Machine-learning estimates, not calculations

{"formula": "m-zirconia", "case": "Zr_i-Cl_O", "xc": "ML-estimated HSE06 hybrid DFT", "remark": "shallow levels aren't counted", "transition level above valence band (+5/+4) [eV]": 3.07}
{"formula": "4H-SiC", "sg": "P63mc", "case": "Cl on C's site next to N on C's site", "xc": "ML-estimated HSE06 hybrid DFT", "binding energy (positive if they attract) (Fermi level at the valence band's top) [eV]": -1.28}
{"formula": "corundum alumina", "case": "v_Al-mediated As_Al diffusion, q=-1", "xc": "surrogate r2SCAN meta-GGA", "migration barrier [eV]": 2.56}
{"formula": "alpha-quartz silica", "case": "Si_i-C_i", "xc": "ML-predicted HSE06 hybrid DFT", "remark": "shallow levels aren't counted", "transition level below conduction band (+2/+1) [eV]": 5.46}
{"formula": "baddeleyite-type hafnium oxide", "case": "Fe_i-v_O", "xc": "estimated HSE06 hybrid DFT", "remark": "shallow levels aren't counted", "transition level above valence band (0/-1) [eV]": 5.05}
{"formula": "monoclinic gallium oxide", "case": "Co_i-B_Ga", "xc": "estimated HSE06 hybrid DFT", "remark": "shallow levels aren't counted", "transition level below conduction band (+2/+1) [eV]": 1.51}
{"formula": "boron nitride (BN)", "sg": "F-43m", "case": "Sn_B-Mg_B", "xc": "ML-HSE06 hybrid DFT", "binding energy (positive if they attract) (Mg_B(0) + Sn_B(+1) → Mg_B–Sn_B(+1)) [eV]": 0.49}
{"formula": "bixbyite indium oxide", "case": "C_O-C_In", "xc": "ML-HSE06 hybrid DFT", "binding energy (positive if they attract) (Fermi level at the host's own trapped hole's level) [eV]": 0.41}
{"formula": "argutite (germanium dioxide)", "case": "Ni_i-Cu_i", "xc": "ML-predicted HSE06 hybrid DFT", "binding energy (positive if they attract) (Cu_i(+2) + Ni_i(+1) → Cu_i–Ni_i(+3)) [eV]": -0.34}